# Approximate values from a learned model for possibly hypothetical materials

Task: estimate the ML-r2SCAN with HSE06 band edges result for a N atom occupying an O lattice site (NO) in Ca2MgO3 (space group P-3m1, #164) (under the most favorable growth conditions for the defect) (remark: further charges may be stable).
Answer: defect formation energy ΔHD,q (q = -1, EF = EV) 3.93 eV

Q: What does ML-r2SCAN+rVV10 with HSE06 band edges give for Se vacancy in Si3Ir3WSe5 (space group P-1) (in the growth that favours it most) (remark: further charges may be stable)?
A: The defect formation energy ΔHD,q (q = -1, EF = EV) is 3.58 eV.

Q: What does ML-r2SCAN with HSE06 band edges give for a C atom occupying an As lattice site (CAs) in monoclinic cobalt diarsenide (under the most favorable growth conditions for the defect) (remark: further charges may be stable)?
A: The defect formation energy ΔHD,q (q = -1, EF = EV) is 3.78 eV.

Q: What does ML-r2SCAN with HSE06 band edges give for a Ti atom occupying an Al lattice site (TiAl) in Al2Ca4O11Si2 (space group C2, #5) (under the most favorable growth conditions for the defect) (remark: further charges may be stable)?
A: The defect formation energy ΔHD,q (q = -1, EF = EV) is 6.43 eV.